Learned estimates of DFT results for materials that may not exist:

Ag2 Pd1 (space group P6/mmm, #191), (21-31) surface by ML-r²SCAN => work function 4.59 eV
IrGa on InGaP2(110) by ML-r²SCAN => interfacial energy per unit area (γ_int) 0.62 J m⁻²